Estimates, from a fitted model

# ML-estimated linear thermal expansion coefficient [10⁻⁶ K⁻¹]; ML-estimated heat conductivity [W/(m K)]; ML-estimated volume per atom [Å³]; ML-estimated Debye θ [K]
Ta0.85Nb0.15C0.98 7.2, 45.4, 11.0, 610
CaSi0.77N0.23 14.2, 4.65, 23, 420
ordered Cs1.5Na0.5WO4 28.8, 1.03, 20, 200
K2NbAgSe4 27.4, 0.79, 30, 150
CaMo2O5 8.9, 6.6, 12.6, 460
Co2GeO5 8.8, 7.2, 10.5, 520
FeBAuPd 12.8, 16.0, 12.4, 250
NaEuPSe4 20.1, 1.03, 27, 180